Output of a DFT surrogate for real and hypothetical materials.

Pr₇S₆Cl₉ (P2/c, no. 13), (011) slab, from the bulk band edges
functional: ML-HSE
remark: 4f levels left out
ionization potential (IP): 6.39 eV

RbReO3S (P21/c)
functional: ML-r²SCAN
predicted energy gap: 3.31 eV

BiAl2O5 (P21/m), temperature: 300
functional: ML-r²SCAN
κL (avg., isotopically pure, 300 K, r2SCAN-BTE): 6.7 W m-1 K-1

Cd₀.₆₂₅Zn₀.₃₇₅Se/In₀.₅₆₂₅Al₀.₄₃₇₅As₀.₇₅P₀.₂₅ interface, pseudomorphic on GaAs(001)
functional: ML-HSE06 + spin-orbit coupling
remark: this method failed a lab check
conduction band lineup (In₀.₅₆₂₅Al₀.₄₃₇₅As₀.₇₅P₀.₂₅ measured from Zn₀.₃₇₅Cd₀.₆₂₅Se): 0.58 eV

Pnma Ca2Si(001) on R-3m Sb2Te3(0001)
functional: ML-r2SCAN+rVV10
remark: this method failed a lab check
work of separation: 0.97 J/m^2

Nb48GaC15 (P1), (010) surface
functional: ML-r²SCAN
surface energy per unit area: 2.66 J/m^2

Cmc21 Ca3Ti2O7(100) on I-42m Cu2ZnGeSe4(001)
functional: ML-r2SCAN+rVV10 with HSE06 band edges
valence band lineup (Ca₃Ti₂O₇ measured from Cu₂ZnGeSe₄): -1.98 eV

Li₄NCl (R3̄m, no. 166), (0001) slab
functional: ML-r2SCAN+rVV10
surface energy per unit area: 0.49 J/m^2